Formula & Symmetry & System & Method & Remark & Result \\
\hline
SrGe7P12 & R-3 & (11-20) surface, from the bulk band edges & ML-r2SCAN & - & ionisation energy 5.00 eV \\
amorphous Te53Si28Ti13Al6 oxide & - & - & ML-r2SCAN & a learned potential made the glass & low-frequency dielectric constant 13.4 \\
Ni3Rh2PdAs4Bi(001) & P4/nmm & - & an ML model of the study of adsorption in HSE06+D4 (starting from r²SCAN's structures) & - & HSE06+D4 adsorption energy of sulfur 0.08 eV \\
C12H17OP & P21 & - & ML-r²SCAN+rVV10 & - & shear modulus G 4.72 GPa \\
PaAl & P-6m2 & - & ML-r²SCAN+rVV10 & - & bulk modulus 97 GPa \\
Tm8Ge3SiSe4 & R-3m & - & ML-r2SCAN & 4f levels left out & predicted electronic band gap 0.00 eV \\
Mg7Zr2Sc14MnNi21Pd3 & R3m & - & ML-r2SCAN & - & bulk modulus 114 GPa \\
Au3Cu on GaN(10-10) & - & - & ML-r²SCAN with HSE06 band edges & this method failed a lab check & φBn 1.38 eV \\
InAs/InxGa1−xSb (x = 0.1875) interface, coherently strained to (001)-oriented Al0.375Ga0.625Sb & - & - & ML-HSE06 with spin–orbit coupling & this method failed a lab check & valence band offset ΔEv (positive if lower in In0.1875Ga0.8125Sb) -0.60 eV \\
Nb25.6Ga2.1Ti1.8O70.6 glass & - & - & ML-r2SCAN & a learned potential made the glass & low-frequency dielectric constant 22.8 \\
C10H10Cl3MnN2O & P-1 & - & ML-HSE06 & - & predicted electronic band gap 2.69 eV \\
Al10Si2O19 & Pm & - & ML-r²SCAN+rVV10 & - & isotopically pure average lattice thermal conductivity at 300 K (r2SCAN, BTE) 17.5 W m⁻¹ K⁻¹ \\